# Neural-network predictions (not first-principles results)

glassy Ge<sub>18</sub>Se<sub>58</sub>Si<sub>4</sub>Ti<sub>20</sub>
functional: ML-r2SCAN+rVV10
remark: a learned potential made the glass
tensile modulus: 28.4 GPa

BeCN<sub>2</sub> [I-42d], lithium-on-beryllium substitution
functional: ML-DD-RSH-CAM
remark: further charges may be stable
(0/-1) CTL above the VBM: 1.65 eV

Y3Al5O12 [Ia-3d], interstitial Y, in the growth that favours it most
functional: ML-r2SCAN with HSE06 band edges
remark: further charges may be stable
formation energy with the Fermi level at midgap: 2.96 eV

Ni<sub>2</sub>BiBAs<sub>2</sub>O<sub>10</sub> [P2<sub>1</sub>/m], neutral vacant bismuth site, bismuth-rich environment
functional: ML-r2SCAN+U
formation enthalpy: 7.82 eV

Pm-3m MgAg(100) on P-3m1 MgCl2(0001)
functional: ML-r2SCAN+rVV10 with HSE06 band edges
remark: this method failed a lab check
Φ<sub>Bn</sub>: 1.31 eV

RuZrPo [F-43m], vacant ruthenium site, in the growth environment that most promotes this defect
functional: ML-r2SCAN with HSE06 band edges
remark: further charges may be stable
formation energy with the Fermi level at midgap: 0.67 eV

Bi<sub>2</sub>AgRb<sub>3</sub>O<sub>4</sub>F<sub>8</sub> [C2/m], (001) face
functional: ML-r²SCAN
E<sub>surf</sub>: 0.16 J m⁻²

tetragonal GeO<sub>2</sub> (110)/hexagonal GaN (11-20) heterostructure
functional: ML-r2SCAN+rVV10 with HSE06 band edges
band offset VBM(film) − VBM(substrate): -2.06 eV

Sc4Sb3Se [Pmm2]
functional: ML-r²SCAN
estimated band gap: 0.00 eV

La12Li5Sn [Immm]
functional: ML-r²SCAN
formation energy from the elements: -0.08 eV/atom

monolayer WSSe (S side down) on Co(0001)
functional: ML-r2SCAN+rVV10 with HSE06 band edges
remark: this method failed a lab check
Φ<sub>Bn</sub>: 0.58 eV

monolayer MoSi<sub>2</sub>N<sub>4</sub> supported on Ti<sub>3</sub>C<sub>2</sub>Cl<sub>2</sub>
functional: ML-r2SCAN+rVV10 with HSE06 band edges
remark: this method failed a lab check
Φ<sub>Bn</sub>: 1.24 eV

CaNaAsO<sub>4</sub> [Pnma], vanadium-on-arsenic substitution
functional: ML-DD-RSH-CAM
remark: further charges may be stable
(+1/0) CTL above the VBM: 2.58 eV

Ta<sub>3</sub>AgSe<sub>8</sub> [P1]
functional: ML-r2SCAN, quasi-harmonic to first order
r²SCAN orientation-averaged coefficient of linear thermal expansion at 300 K: 13.0 ×10⁻⁶ K⁻¹

glassy Ge<sub>0.51</sub>Te<sub>0.34</sub>Si<sub>0.15</sub>O<sub>2</sub>
functional: ML-r2SCAN+rVV10
remark: a learned potential made the glass
mass density ρ<sub>m</sub>: 4.35 g/cm3

NaAsLu<sub>2</sub>F<sub>8</sub> [P-3]
functional: ML-r²SCAN
formation energy from the elements: -3.49 eV/atom